The following values are all machine-learning estimates of the named functional's results, rather than calculations or measurements. Some random noise has been added.

For interstitial Zr placed at the Re-on-Si (111) interface (remark: an idealized interface), the ML-r2SCAN meta-GGA best-site segregation energy is about -1.0 eV.
Density functional theory with ML-HSE06 hybrid DFT puts the capture energy (drop in energy on adding one neutral interstitial to the neutral cluster) for the dopant-decorated vacancy As2V in diamond-cubic Ge (Fd-3m) after capturing the Mn interstitial at about 3.6 eV.
Going by ML-HSE06 hybrid DFT, the pair binding energy (neutral pair from neutral constituents, positive if bound) for a pair made of a substitutional Ru impurity at the Ti site and a substitutional Si impurity at the O site (RuTi–SiO) in rutile titanium dioxide should be 1.46 eV.
The work of separation after relaxation that ML-r²SCAN+rVV10 assigns to the CoAl (110)/WSi-terminated W5Si3 (110) boundary decorated with 6.7 atoms of Cr per square nanometre (remark: this method has passed no lab check, and failed one on pairs that react) is 4.1 J/m².
